{"compound": "Na2ZnNiO4", "space_group": "P2/m", "method": "ML-HSE", "estimated bandgap [eV]": 1.8}
{"compound": "Th2Zr3In2Rh3N5", "space_group": "P3m1", "method": "ML-HSE", "estimated bandgap [eV]": 0.0}